Surrogate-model predictions

| Formula | Space group | Case | Functional | Remark | Result |
|---|---|---|---|---|---|
| bixbyite In2O3 | Ia-3 | N-on-O substitution next to Mn substituting for In | surrogate HSE06 | shallow levels aren't counted | ε(+4/+3) referenced to the valence band edge 0.6 eV |
| polar orthorhombic HfO2 | - | tungsten substituting for hafnium paired with an extra, interstitial copper atom | surrogate HSE06 | shallow levels aren't counted | transition level for -5/-7 relative to the VBM 6.06 eV |
| Ge-I | - | Te replacing a Ge atom paired with a Ni_i interstitial | ML-predicted HSE06 | shallow levels aren't counted | location of ε(+2/+1) above the valence band edge 0.68 eV |
| zinc-blende InP | F-43m | Li on In's site next to O on P's site | ML-estimated HSE06 | shallow levels aren't counted | E(0/-1) − E_VBM 0.13 eV |
| wurtzite GaN | - | 1NN complex of a single Cl atom replacing N with a single Nb atom replacing Ga | estimated HSE06 | shallow levels aren't counted | E(+2/0) − E_VBM 3 eV |
| cubic BN | - | nearest-neighbour configuration of the F-on-N substitution and the V_N defect | ML-HSE06 | shallow levels aren't counted | ε(+1/0) referenced to the valence band edge 4.26 eV |
| C | Fd-3m | Sn_C-Fe_i pair | surrogate HSE06 | shallow levels aren't counted | location of ε(0/-1) above the valence band edge 4.18 eV |
| zinc-blende CdTe | - | extra Cl atom between lattice sites next to Nb substituting for Cd | surrogate HSE06 | shallow levels aren't counted | ε(+2/0) above the valence band maximum 0.27 eV |
| diamond cubic Si | Fd-3m | Ag on Si's site next to Sn on Si's site | ML-predicted HSE06 | shallow levels aren't counted | ε(+1/0) above the valence band maximum 0.2 eV |
| wurtzite AlN | P63mc | H at an interstitial site adjacent to N occupying one Al site | ML-HSE06 | shallow levels aren't counted | energy of the 0/-1 transition above the valence band top 2.9 eV |
| fluorite CeO2 | - | Te-on-O substitution adjacent to W at a site normally held by Ce | ML-predicted HSE06 | shallow levels aren't counted | thermodynamic -1/-2 level above the valence band 3.38 eV |
| zinc-blende SiC | - | Pd substituting for C next to Sb on the C site | ML-estimated HSE06 | shallow levels aren't counted | +3/+2 charge-state transition energy above the VBM 0.07 eV |